Predictions of a model fitted to DFT for materials that may not exist (not calculations)

compound; functional; remark; electron barrier [eV]
amorphous Ga0.7Zr0.3O1.65 on InGaSb2; ML-r2SCAN with hybrid band edges; "a learned potential made the glass; this method failed a lab check"; 1.54